Estimates from a network trained on simulations for possibly hypothetical materials:

We ran an ML model of the study of adsorption in HSE06+D4 (starting from r2SCAN's structures) on a (11-20)-oriented Ba5N3Rh3 surface (space group P-62m, No. 189) and found that its HSE06+D4 adsorption energy of hydrogen is -0.8 eV.